CaPdGa2Zn (Imm2) by ML-r2SCAN meta-GGA -> lightness (L*) 86